formula	case	method	remark	result
Se59Ge25In16 glass	-	ML-r²SCAN+rVV10	a learned potential made the glass	formation energy per atom (E_form) -0.33 eV atom⁻¹
film of Pbcm CaNb2O4(010) on P-3m1 SnSe2(0001)	-	ML-r²SCAN+rVV10	this method failed a lab check	interface separation energy 1.29 J/m2
orthorhombic lutetium tungstate	H in an interstitial position (H_i)	ML-DD-RSH-CAM	further charges may be stable	trap level E_t − E_v (+1/0) 6.04 eV
VP on a Si(001) substrate, with interfacial Sn	-	ML-r²SCAN with HSE06 band edges	this method failed a lab check	barrier height Φ_Bn 0.53 eV